ML-r²SCAN predicts that the (101) surface of La2Pd2Ge (space group Cmce) has a work function φ of 3.12 eV.
ML-r²SCAN predicts that a (010)-oriented surface of Cu3Au7Al2 (space group P-1) has a work function φ of 4.84 eV.
ML-r²SCAN+rVV10 gives the (001) surface of Pt7InSb2 (space group I4/mmm) a work function φ of 4.90 eV.
ML-r²SCAN predicts that a (101)-oriented surface of HfFeGa2 (space group Pnma) has a work function φ of 4.15 eV.